| Formula | Symmetry | Functional | Electronic dipole polarizability [Å³ per formula unit] |
|---|---|---|---|
| Er2Cu(SeO4)2(TeO3)2 | P-1 | ML-HSE06 | 31.2 |
| Ra4In2Te2S5 | #127 | ML-r2SCAN and r2SCAN+rVV10 | 57.2 |